Estimates for ideal, clean interfaces

SrBi2O4(100)/RbLaS2(10-14) by ML-estimated r²SCAN+rVV10 → separation work 0.37 J/m^2
K(110) on TiAl-ended Ti3AlN(001) (antiperovskite structure) by ML-estimated r²SCAN+rVV10 (remark: this method has passed no lab check, and failed one on pairs that react) → ideal work of separation (W_sep) 0.8 J/m^2
Pm-3n V3Si(111) on P63/mmc V2AlC(0001) by ML-estimated r²SCAN+rVV10 → separation work 4.63 J/m^2
VTc(111)/YH2(111) by ML-estimated r²SCAN+rVV10 → separation work 2.4 J/m^2
SrHCl(001)/As2Te3(100) by ML-estimated r²SCAN+rVV10 → separation work 0.15 J/m^2
P4/mmm MnGa(001) on Cmcm CaPtO3(010) by ML-estimated r²SCAN+rVV10 (remark: this method failed a lab check: work of separation) → separation work 4.43 J/m^2
MoGe2(001)/monoclinic BiVO4(110) by ML-estimated r²SCAN+rVV10 (remark: this method failed a lab check: work of separation) → separation work 1.46 J/m^2
MgAu(100)/RuB2(001) by ML-estimated r²SCAN+rVV10 → separation work 2.74 J/m^2